According to ML-r²SCAN, BaCu4SnO(PO4)4 (P4212, #90) has an effective hole mass of 20.5 m_e.
According to ML-RPBE, the (010) ScInS3 surface (Cmc21, #36) has an E_ads(O) from RPBE of 2.02 eV.
At the ML-r²SCAN+rVV10 with HSE06 band edges level, Pb(111) on SrF2(110) (fluorite structure) shows an electron injection barrier of 3.95 eV.
At the ML-r²SCAN+rVV10 with HSE06 band edges level, Fm-3m ZrO2(111) on Pnnm CaBr2(100), fit 3 shows a hole barrier from the film into the substrate of -0.57 eV.
At the ML-r²SCAN level, a-(Ta2O5)0.388(SiO2)0.45(Al2O3)0.163 (remark: a learned potential made the glass) shows a formation energy per atom of -2.96 eV atom⁻¹.
At the ML-r²SCAN level, Ba2ErTaO6 (C2/m, #12) shows a B0 of 153 GPa.
At the ML-r²SCAN and r²SCAN+rVV10 level, GaIrSe3 (R-3) shows a static dielectric constant ε0 of 17.6.
According to ML-r²SCAN+rVV10, 1L GaTe in contact with ZrN(100) has an unrelaxed work of adhesion of 1.00 J/m^2.
At the ML-r²SCAN level, Sc2Nb2Si3Ir3 (Fmmm, #69) shows a B0 of 190 GPa.
At the ML-PBEsol level, the (111) NiCo surface (Pmma, #51) shows a work function φ of 4.96 eV.
According to ML-r²SCAN+rVV10 with HSE06 band edges, R-3m Bi(0001) on Fm-3m BaS(100) (remark: this method failed a lab check) has an electron injection barrier of 1.53 eV.
According to ML-r²SCAN, Y3AgSi (Cmmm, #65) has a predicted band gap of 0.00 eV.